Output of a DFT surrogate for known or invented materials

Calculations on Y5Si3 on N-terminated diamond(111) with ML-r2SCAN with HSE06 band edges (remark: this method failed a lab check) yield an n-type Schottky barrier height of 1.2 eV. Calculations on a film of CuAl2 on ZnO(10-10) with ML-r2SCAN with HSE06 band edges (remark: this method failed a lab check) yield an n-type Schottky barrier height of -0.4 eV. Calculations on a film of Ti2Pd3 on H-terminated diamond(110) with ML-r2SCAN with HSE06 band edges (remark: this method failed a lab check) yield an n-type Schottky barrier height of 4.8 eV. Calculations on a film of Hf3Si2 on Ge(110) with ML-r2SCAN with HSE06 band edges (remark: this method failed a lab check) yield an n-type Schottky barrier height of 0.5 eV. Calculations on a film of La2Ni3 on Si(111) with ML-r2SCAN with HSE06 band edges (remark: this method failed a lab check) yield an n-type Schottky barrier height of 0.4 eV. Calculations on a film of LuB2 on Si(001) with ML-r2SCAN with HSE06 band edges (remark: this method failed a lab check) yield an n-type Schottky barrier height of 0.3 eV. With ML-r2SCAN with HSE06 band edges, we obtain for a film of ZrCr2 on AlGaN2(000-1) (remark: this method failed a lab check) an n-type Schottky barrier height of 1.5 eV. Calculations on a film of ZrIr2 on Cd2SeTe(001) with ML-r2SCAN with HSE06 band edges (remark: this method failed a lab check) yield an n-type Schottky barrier height of 0.0 eV.